Rough figures, taken from calculations and perturbed at random.

For reference, the approximate HSE06 3D migration energy barrier Em for migration of the gold interstitial in zinc-blende BAs (charge state +1) is about 0.7 eV.
Approximate r²SCAN [0 0 1] migration barrier for Au migration by the interstitial mechanism in TiO2 (P42/mnm, rutile, charge +3) (remark: The test that the top is a first-order saddle didn't settle): about 1.2 eV.
Note on Ti migration by the interstitial mechanism in MoS2 (P63/mmc, bulk 2H, charge +2, unpaired electrons: 2) (remark: r2SCAN's barrier changed by -0.16 eV from the smaller supercell to the larger, so it may not be converged in the cell's size): migration energy for two-dimensional diffusion in the (0 0 1) plane with approximate HSE06 is 2.1 eV.
Modelling migration of the indium interstitial in GaN (charge state +1) (remark: In r2SCAN a form with the displaced host atom further from the guest, or the host further rearranged, lies up to 0.2 eV below the lowest compact form) with approximate HSE06, one finds that the migration energy for two-dimensional diffusion in the (0 0 1) plane is 1.51 eV.
For migration of the bromine interstitial in zircon-type HfSiO₄ (charge state +1), the [0 0 1] migration barrier at the approximate HSE06 level of theory is about 0.5 eV.
This section concerns migration of the ruthenium interstitial in zircon-type HfSiO₄ (charge state +1, unpaired electrons: 1) (remark: If the spin changes on the way, to 3 unpaired electrons, the barrier in r2SCAN could be as low as 1.05 eV; If the spin changes on the way, to 3 unpaired electrons, the barrier in HSE06 could be as low as 1.08 eV), whose [0 0 1] migration barrier in approximate r²SCAN is 1.51 eV.
